Surrogate-model predictions for known or invented materials (not calculations).

formula	theory	barrier height for holes going from the film to the substrate [eV]
tetragonal Bi2O2Se (103) on a 4H SiC (0001)A substrate, lattice match 2	ML-r2SCAN+rVV10 with HSE06 band edges	0.3
cubic RbI (110) on a cubic CdS (110) substrate	ML-r2SCAN+rVV10 with HSE06 band edges	-0.5